Rough figures, taken from calculations and perturbed at random

We ran approximate HSE06 on substitutional yttrium on the hafnium sublattice beside strontium at a hafnium site in monoclinic HfO2 (P21/c) (remark: the host may rearrange around Sr_Hf–Y_Hf(-1); the host may rearrange around Sr_Hf(0)) and found that its binding energy of the pair in charge state -1 is 0.3 eV. When Zn substituting for Ga beside a Mg atom occupying a Ga site in wurtzite GaN is calculated with approximate HSE06, the fixed-charge binding energy (q = -1) is 0.21 eV. We ran approximate HSE06 on gallium in place of one silicon atom next to a sulfur atom occupying a silicon site in diamond cubic Si (Fd-3m) and found that its binding energy (positive if they attract) (Fermi level at the conduction band's bottom) is 1.12 eV. We ran approximate HSE06 on one Ga atom in place of a host Zr atom in the first coordination shell of one F atom in an interstitial position in monoclinic ZrO2 (remark: F_i can rearrange into a lower defect) and found that its binding energy (positive if they attract) (Ga_Zr(-1) + F_i(-1) → Ga_Zr–F_i(-2)) is 0.57 eV.